Within ML-DFT (r2SCAN), F8RbTl2 [C2/m, no. 12] is found to have a mh of 5 m_0.
Within an ML model of the study of adsorption in HSE06 (starting from r2SCAN's structures), the (201) surface of Zn9GeS10 [C2221] is found to have a NH3 adsorption energy (HSE06) of -1.0 eV.
C at an interstitial site (C_i) in ordered Mg0.75Cd0.25O [I4/mmm, no. 139] was studied in an ML model of the study of a defect (r2SCAN, against HSE06's band edges, with one trapped carrier's self-interaction removed) (remark: further charges may be stable), where its defect formation energy at mid-gap under the most favorable growth conditions equals 5.5 eV.
A (130) slab of CaOZr3 [Cmcm, no. 63] was studied in ML-DFT (r2SCAN), where its work function Φ equals 3.3 eV.
Cd3Cl8Cs2 [R-3m, no. 166] was studied in ML-hybrid DFT (HSE06), where its estimated energy band gap equals 5.0 eV.
Within ML-DFT (r2SCAN), ordered Cs0.5K0.5NiH3 [P63/mmc, no. 194] is found to have a bulk modulus B0 of 28 GPa.
NaAgS2O3·H2O [Pc, no. 7] was studied in ML-DFT (r2SCAN), where its formation energy per atom equals -1.1 eV/atom.
Within ML-hybrid DFT (HSE06), La2MgO4 [Cmce, no. 64] is found to have an estimated energy band gap of 4.6 eV.
Within ML-r2SCAN+rVV10, TiAl(110) deposited on cubic HfO2(110) (remark: this method failed a lab check) is found to have a separation work of 1.9 J m-2.
Pd and Pt on each other's sites in PtPd3 [P63/mmc] (charge: 0) was studied in ML-DFT (r2SCAN), where its formation energy of a pair of neighbouring anti-site defects equals 0.2 eV.
Cu(100)/ZnTe(110) was studied in ML-r2SCAN+rVV10 with HSE06 band edges (remark: this method failed a lab check), where its n-type Schottky barrier equals 1.0 eV.
The (11-1) surface of Ti3Co5 [C2/m] was studied in ML-DFT (r2SCAN), where its work function Φ equals 3.9 eV.